# A fitted model's guesses for possibly hypothetical materials (not first-principles results)

* antimony in R-3m, #166, Cu in dilute solid solution: ML-r²SCAN+rVV10 solution energy relative to the elemental solute 1.14 eV
* LaO7Sc2Ta in Cmcm, #63: ML-r²SCAN static dielectric constant ε0 32.8
* largely disordered BeTl on amorphous ZrO2 with 7 O/nm² between them: ML-r²SCAN (remark: a learned potential made the glass; this method failed a lab check) gate electrode EWF 4.08 eV
* Ni6Sc3Zn2 in Im-3m, #229, migration of the scandium vacancy, path: the easiest: ML-r²SCAN on a learned potential's paths E_mig 1.09 eV